Approximate values from a learned model for materials that may not exist (not first-principles results)

With ML-DFT-r2SCAN, we obtain for orthorhombic Ta9Cu2Ru12Au (No. 51) a unscreened plasma energy of free electrons of 2.89 eV.
With ML-DFT-r2SCAN, we obtain for tetragonal Ir2AuSiS4 (No. 121) a unscreened plasma energy of free electrons of 2.40 eV.
Calculations on tetragonal BaRhIrSi2 (No. 119) with ML-DFT-r2SCAN yield a unscreened plasma energy of free electrons of 3.34 eV.
Calculations on Ag2BiSnSe4 (R3m) with ML-DFT-r2SCAN yield a unscreened plasma energy of free electrons of 2.84 eV.
Calculations on orthorhombic SrAg5In2 (No. 71) with ML-DFT-r2SCAN yield a unscreened plasma energy of free electrons of 5.63 eV.
Calculations on orthorhombic FePd7Au7 (No. 65) with ML-DFT-r2SCAN yield a unscreened plasma energy of free electrons of 5.11 eV.
Calculations on rhombohedral Sc4IrPd2Sn (No. 166) with ML-DFT-r2SCAN yield a unscreened plasma energy of free electrons of 3.69 eV.
Calculations on GaPd6Sb2 (C2/m) with ML-DFT-r2SCAN yield a unscreened plasma energy of free electrons of 4.88 eV.
With ML-DFT-r2SCAN, we obtain for orthorhombic V5CrGa2C2 (No. 55) a unscreened plasma energy of free electrons of 2.16 eV.
Calculations on Re12Fe17 (I-43m) with ML-DFT-r2SCAN yield a unscreened plasma energy of free electrons of 1.87 eV.
With ML-DFT-r2SCAN, we obtain for Dy6AlTlNi (Cmmm) a unscreened plasma energy of free electrons of 1.85 eV.
Calculations on Sc5Sn2F2 (Cmce) with ML-r2SCAN+rVV10 yield a unscreened plasma energy of free electrons of 2.01 eV.
With ML-DFT-r2SCAN, we obtain for hexagonal Lu2Co3Ru (No. 194) a unscreened plasma energy of free electrons of 3.19 eV.
With ML-DFT-r2SCAN, we obtain for tetragonal ordered Hf0.5Zr0.5Rh2Ni (No. 123) a unscreened plasma energy of free electrons of 4.22 eV.
With ML-DFT-r2SCAN, we obtain for Ca4Cu6Sn2Ge3S (I-4m2) a unscreened plasma energy of free electrons of 4.13 eV.
Calculations on tetragonal La2PdGe8 (No. 123) with ML-DFT-r2SCAN yield a unscreened plasma energy of free electrons of 4.66 eV.
Calculations on tetragonal CaMg4Ni5 (No. 123) with ML-DFT-r2SCAN yield a unscreened plasma energy of free electrons of 4.88 eV.
With ML-DFT-r2SCAN, we obtain for Ag3PtGe2 (Ibam) a unscreened plasma energy of free electrons of 4.96 eV.
Calculations on monoclinic Hf3Ni2Sn4Rh6 (No. 12) with ML-DFT-r2SCAN yield a unscreened plasma energy of free electrons of 2.66 eV.
Calculations on triclinic Rh2IrZn9 (No. 2) with ML-DFT-r2SCAN yield a unscreened plasma energy of free electrons of 4.49 eV.
With ML-DFT-r2SCAN, we obtain for trigonal YScAu2Zn2 (No. 164) a unscreened plasma energy of free electrons of 4.82 eV.
With ML-DFT-r2SCAN, we obtain for C3NiHf (I4/mmm) a unscreened plasma energy of free electrons of 3.57 eV.
With ML-DFT-r2SCAN, we obtain for SrPtAl (P-6m2) a unscreened plasma energy of free electrons of 5.53 eV.
Calculations on tetragonal CaIrGe6 (No. 123) with ML-DFT-r2SCAN yield a unscreened plasma energy of free electrons of 3.99 eV.
With ML-DFT-r2SCAN, we obtain for orthorhombic BaCu2Ga2Mg (No. 63) a unscreened plasma energy of free electrons of 3.57 eV.
With ML-DFT-r2SCAN, we obtain for orthorhombic VW2Rh4 (No. 71) a unscreened plasma energy of free electrons of 5.75 eV.
With ML-DFT-r2SCAN, we obtain for orthorhombic Y5Ga4 (No. 62) a unscreened plasma energy of free electrons of 1.52 eV.
With ML-DFT-r2SCAN, we obtain for tetragonal Sc2ZrAg (No. 123) a unscreened plasma energy of free electrons of 3.72 eV.
With ML-DFT-r2SCAN, we obtain for tetragonal Mo2Sb (No. 129) a unscreened plasma energy of free electrons of 3.94 eV.
Calculations on Pd3Ag2Al (Cmmm) with ML-DFT-r2SCAN yield a unscreened plasma energy of free electrons of 5.72 eV.
Calculations on cubic ScPdNiIr (No. 216) with ML-DFT-r2SCAN yield a unscreened plasma energy of free electrons of 4.61 eV.
With ML-DFT-r2SCAN, we obtain for Fe3Se5 (I422) a unscreened plasma energy of free electrons of 1.19 eV.